Machine-learning estimates, not calculations

| formula | symmetry | system | method | result |
|---|---|---|---|---|
| diamond cubic Si | Fd-3m | substitutional Y on the Si site and P at a site normally held by Si side by side | ML-HSE06 | stabilization energy of the pair in P_Si(+1) + Y_Si(+1) → P_Si–Y_Si(+2) 0.55 eV |
| bixbyite In2O3 | - | 1NN complex of one S atom in place of a host O atom with a single Ge atom replacing In | ML-estimated HSE06 | pair binding energy at total charge +3 -0.08 eV |
| rutile SnO2 | - | niobium atom occupying a tin site beside magnesium in place of one tin atom | estimated HSE06 | energy lowering upon pairing, Mg_Sn(0) + Nb_Sn(+1) → Mg_Sn–Nb_Sn(+1) 0.58 eV |
| anatase TiO2 | - | Ga on Ti's site next to interstitial Na | surrogate HSE06 | defect-pair binding energy for Ga_Ti(0) + Na_i(+1) → Ga_Ti–Na_i(+1) 0.21 eV |
| fluorite CaF2 | - | nearest-neighbour pair of Zr substituting for Ca and Li at an interstitial site | ML-predicted HSE06 | stabilization energy of the pair in Zr_Ca(0) + Li_i(+1) → Zr_Ca–Li_i(+1) 0.49 eV |
| cubic GaP | - | O atom occupying a P site next to Zr on the Ga site | surrogate HSE06 | binding energy when E_F lies at the conduction band's bottom 1.09 eV |
| fluorite CeO2 | - | vacancy on the Ce sublattice paired with the Cd-on-Ce substitution at nearest-neighbour distance | ML-predicted HSE06 | fixed-charge binding energy (q = -6) -0.63 eV |
| hafnon (HfSiO4) | - | Fe_Hf-Se_O complex | ML-estimated HSE06 | charge-neutral pair binding energy 1.82 eV |
| In0.5Ga0.5As, with In and Ga in alternate (001) planes (the real alloy is mostly random) | - | Nb on Ga's site next to interstitial F | ML-predicted HSE06 | neutral complex dissociation energy 0.88 eV |
| 4H-SiC | - | extra O atom between lattice sites as a nearest neighbour of a single Au atom replacing Si | surrogate HSE06 | fixed-charge binding energy (q = 0) 1.16 eV |
| theta-Al2O3 | C2/m | nearest-neighbor pair of the oxygen vacancy and lithium substituting for aluminum | surrogate HSE06 | binding energy of the pair in charge state +1 2.14 eV |
| argutite (GeO2) | - | nearest-neighbour configuration of an extra H atom between lattice sites and a single Zr atom replacing Ge | ML-estimated HSE06 | binding energy when E_F lies at the conduction band's bottom 0.14 eV |